# Approximate values from a learned model for known or invented materials

We ran ML-r²SCAN+rVV10 with HSE06 band edges on a P self-interstitial in ordered GaAs<sub>0.75</sub>P<sub>0.25</sub> [P-43m, no. 215] (in the growth that favours it most) (remark: further charges may be stable) and found that its formation energy (charge +2, Fermi level at VBM) is 3.27 eV.

When CaMoO<sub>4</sub>(001) with a BaWO<sub>4</sub>(101) overlayer, fit 2 is calculated with ML-r²SCAN+rVV10 with HSE06 band edges, the CBM of the film relative to the substrate is 1.89 eV.